Surrogate-model predictions for materials that may not exist (not calculations).

SrAl2Se4 (Cccm), at 300 K by ML-r2SCAN+rVV10 => kL (no isotope scattering) 2.97 W m⁻¹ K⁻¹
film of Mg3NF3(100) on CdZnTe2(001) [zincblende (100)] by ML-r2SCAN+rVV10 with HSE06 band edges => valence band offset (Mg3NF3 relative to CdZnTe2) -2.04 eV
GaSe3P2 (C2/m, #12), (001) surface by ML-DFT-r2SCAN => specific surface energy 0.06 J/m2
Y2ScAg6 (C2/m) by ML-DFT-r2SCAN => predicted band gap 0.00 eV
lithium copper thorium nitride (LiCu15Th16N32) (I4/m, #87), neutral V(N) center, N-rich by ML-DFT-r2SCAN => formation energy E_f 0.00 eV
non-crystalline Si-doped ZnO (18 cation % Si) by ML-r2SCAN+rVV10 (remark: a learned potential made the glass) => ρ 4.83 g/cc
amorphous Si92Sr8 oxide by ML-DFT-HSE06 (remark: a learned potential made the glass) => predicted Eg (with band tails) 5.65 eV
barium scandium sulfide (Ba3Sc2S6) (I4/mmm, #139) by ML-r2SCAN+U and HSE06 => electronic contribution to the dielectric constant 5.07
Sc-Ti-Au compound Sc2TiAu3 (Immm, #71) by ML-revTPSS => predicted band gap 0.00 eV
AlxGa1−xP (x = 0.5)/AlP interface, pseudomorphic on GaP(110) by ML-HSE06+SOC (remark: this method failed a lab check) => valence band offset (Al0.5Ga0.5P relative to AlP) 0.29 eV
amorphous Ga17Ge7Se47S29 by ML-r2SCAN+D3 (remark: a learned potential made the glass) => ΔE_form -0.25 eV atom⁻¹
Cu-Ir compound Cu8Ir (I4/mmm, #139), (301) surface by ML-DFT-r2SCAN => E_vac − EF 4.96 eV
V4W2Al3C3 (C2/c) by ML-DFT-r2SCAN => average linear thermal expansion coefficient at room temperature 6.8 ppm/K
Rb2AsH (Cmcm, #63) by ML-DFT-HSE06 => electronic contribution to the dielectric constant 3.76
magnesium rhodium titanium oxide (MgRh2TiO6) (R3, #146) by ML-DFT-r2SCAN => hole effective mass mh* 4.2 m0
NdBO3 (C2/c, #15) by ML-DFT-r2SCAN => modulus of rigidity (G) 83 GPa
Sr16Sc2Te7O40 (Aea2, #41) by ML-DFT-r2SCAN => electronic contribution to the dielectric constant 3.58
Ti2Au8Zn (C2/m) by ML-DFT-r2SCAN => plasma frequency 3.01 eV
KLaSiO4 (Pnma, #62), La(i) center by ML-DFT-HSE06 (remark: further charges may be stable) => (1+/0) charge transition level above the VBM 5.45 eV
Zn0.8125Cd0.1875Se0.3125Te0.6875/In0.0625Al0.875Ga0.0625Sb interface, pseudomorphic on GaSb(001) by ML-HSE06+SOC (remark: this method failed a lab check) => valence band offset (Zn0.8125Cd0.1875Se0.3125Te0.6875 relative to In0.0625Al0.875Ga0.0625Sb) -0.57 eV
amorphous HfO2 gate dielectric on Ga2AsP by ML-r2SCAN with hybrid band edges (remark: a learned potential made the glass; this method failed a lab check) => ΔEc (HfO2 minus Ga2AsP) 1.68 eV
amorphous SiO2/HfO2 interface with 3.6×10¹⁴ tungsten atoms per cm² added as an oxide layer by ML-DFT-r2SCAN (remark: a learned potential made the glass; this method failed a lab check; the HfO2 is largely crystalline) => Vth shift -0.222 V
WReIrB6 (Ama2) by ML-DFT-r2SCAN => predicted band gap 0.00 eV
Zr3Cu4Si2/Ga2AsP(001) interface by ML-r2SCAN with HSE06 band edges (remark: this method failed a lab check) => n-SBH 0.93 eV
LaZnAl (P63mc) by ML-DFT-r2SCAN => plasma frequency 1.87 eV
Ca2Mn2ThSi3O12 (I41/acd) by ML-DFT-r2SCAN => predicted band gap 2.55 eV
calcium nickel oxide (Ca2NiO4) (I41/acd, #142) by ML-r2SCAN+U => plasma frequency 1.98 eV
Ga2Sn3Te5S4 (C2), at 300 K by ML-DFT-r2SCAN => kL (no isotope scattering) 1.79 W m⁻¹ K⁻¹
As (R-3m, #166), dilute Zr dopant by ML-r2SCAN+rVV10 => enthalpy of dissolution of the solute from its elemental form -0.55 eV
Ag(001)–scheelite-type BaWO4(001) interface by ML-r2SCAN+rVV10 with HSE06 band edges => n-SBH 1.94 eV
Na2GeS3 (Cmc21, #36), (110) surface by ML-DFT-r2SCAN => ionisation energy 5.60 eV
amorphous Ag8Te92 by ML-r2SCAN with HSE06's shift (remark: a learned potential made the glass; this method failed a lab check) => predicted E_Tauc 0.33 eV